Rough figures, taken from calculations and perturbed at random

approximate HSE predicts that O on F's site in CaF2 (Fm-3m) has a trap level E_t − E_v (−/0) of 4.33 eV.
approximate HSE predicts that Cl on O's site next to Zr on Al's site in α-Al2O3 (R-3c) (remark: Cl_O–Zr_Al(-2) has rearranged away from the named sites; the host may rearrange around Cl_O–Zr_Al(-2); some electrons of Cl_O–Zr_Al(-3) may be the host's own) has a trap level E_t − E_v (3−/2−) of 8.21 eV.
approximate HSE gives a vacancy–Sr defect pair (V_O–Sr_Hf) in monoclinic hafnium zirconium oxide (HfZrO4) (No. 7) (an ordered alloy) (remark: the host may rearrange around Sr_Hf–v_O(+2)) a trap level E_t − E_v (0/2+) of 1.49 eV.
approximate HSE gives Sr vacancy in tetragonal SrTiO3 (I4/mcm) (remark: sensitive to the host's soft mode; the perfect host can distort, which the reference lacks; the host may rearrange around v_Sr(0)) a trap level E_t − E_v (2−/0) of 1.01 eV.
approximate HSE predicts that a Be–Be defect pair (Be_B–Be_B) in h-BN (No. 194) has a trap level E_t − E_v (2−/−) of 1.92 eV.
approximate HSE predicts that a C–Be defect pair (C_i–Be_C) in cubic C (No. 227) (remark: Be_C–C_i(0) has rearranged away from the named sites) has a trap level E_t − E_v (2−/0) of 4.65 eV.
approximate HSE predicts that a N-on-O substitution (N_O) in bixbyite In2O3 (No. 206) (remark: N_O(+5) may not be converged) has a trap level E_t − E_v (4+/5+) of 0.25 eV.
approximate HSE gives a Ti–B defect pair (Ti_Mg–B_Mg) in magnesium oxide (MgO) (remark: B_Mg–Ti_Mg can rearrange into a lower defect) a trap level E_t − E_v (+/2+) of 5.3 eV.
approximate HSE gives C on O's site next to F on O's site in beta-Ga2O3 (C2/m) (remark: the host may rearrange around C_O–F_O(+3)) a trap level E_t − E_v (+/3+) of 1.68 eV.
approximate HSE gives a Si–Al defect pair (Si_Hf–Al_Si) in hafnon (HfSiO4) (remark: Al_Si–Si_Hf can rearrange into a lower defect) a trap level E_t − E_v (−/0) of 0.94 eV.
approximate HSE gives an O–O defect pair (O_i–O_i) in monoclinic indium gallium zinc oxide (InGaZnO4) (No. 10) (an ordered alloy) (remark: O_i–O_i(-4) may not be converged; at or just beyond a band edge in HSE06) a trap level E_t − E_v (4−/2−) of 2.84 eV.
approximate HSE predicts that a vacancy of O next to interstitial H in hexagonal La2O3 (P-3m1) has a trap level E_t − E_v (3−/2−) of 5.21 eV.